# Learned estimates of DFT results for known or invented materials

ML-r2SCAN with HSE06 band edges gives iron substituting for gallium (Fe(Ga)) in SrGaAlSe4 (#125) (in the growth that favours it most) (remark: further charges may be stable) an energy of defect formation with the Fermi level at the gap centre of 0.26 eV.

ML-r2SCAN predicts that K3TaPoSe3 (#1) has an ε∞ (r2SCAN) of 4.18.

ML-r2SCAN gives melt-quenched amorphous Y22Si15.9O56.5N5.6 (remark: a learned potential made the glass) a static dielectric constant of 12.9.

ML-HSE06 with spin-orbit coupling gives TaAl3Bi5At2Br14 (#81) an estimated Eg of 1.11 eV.

ML-r2SCAN+rVV10 with HSE06 band edges gives the R-3m Al4C3(0001)/I41/amd HfSiO4(100) heterointerface a valence band offset (Al4C3 relative to HfSiO4) of 4.38 eV.

ML-r2SCAN+U predicts that Li3MnO2F2 (#9) has a formation energy per atom of -2.61 eV/atom.

ML-HSE06 gives Ag vacancy in AlAg2BSe2O2 (C2) (remark: further charges may be stable) a (-/0) defect level above the top of the valence band of 0.15 eV.

ML-r2SCAN gives Cr2Cu35Ge15 (Pmmm) a shear modulus of 46.8 GPa.

ML-HSE06 gives GdTiNbO6 (#33) an estimated Eg of 4.76 eV.

ML-r2SCAN gives WRe3C4 (#187) a formation energy per atom of -0.06 eV/atom.

ML-HSE06 on a learned potential's paths predicts that vacancy-mediated cesium self-diffusion in Cs2RbVO4 (#11) (ion charge: 1, path: the easiest) has a diffusion barrier of 0.47 eV.

ML-r2SCAN gives Zr3In (#139) a ρ(300 K) of 40.5 μΩ·cm.